| compound | space group | case | functional | result |
|---|---|---|---|---|
| Zr35VBeSi35 | P1, no. 1 | - | ML-r2SCAN | magnitude of the spin polarisation P at the Fermi energy 1.6 % |
| Sb8Se3S9 | P-1 | interstitial P | ML-r²SCAN+rVV10, against HSE06's band edges | depth ΔE of the deepest defect level from the closer of Ec and Ev 0.82 eV |
| Cs2KAlCl6 | Fm-3m, no. 225 | - | ML-r²SCAN+rVV10 | predicted volumetric deformation potential of the energy gap -4.79 eV |
| NbGeSe3 | R-3, no. 148 | - | ML-r²SCAN+rVV10 | maximum phonon frequency 325 cm^-1 |